ML estimates for possibly hypothetical materials:

When Ru2SO7 (space group Pmn21, #31) is calculated with ML-r²SCAN+D4 (remark: without LO-TO splitting), the top zone-centre optical mode is 1114 cm⁻¹.

When Ti2Ca3O7 (space group I4/mmm, #139) is calculated with ML-PBE0 (remark: without LO-TO splitting), the top zone-centre optical mode is 751 cm⁻¹.

We ran ML-DFT-r2SCAN on PbSr4O5 (space group I4, #79) (remark: without LO-TO splitting) and found that its top zone-centre optical mode is 375 cm⁻¹.

We ran ML-r²SCAN+rVV10 on PbCa5Se6 (space group C2/m) (remark: without LO-TO splitting) and found that its top zone-centre optical mode is 231 cm⁻¹.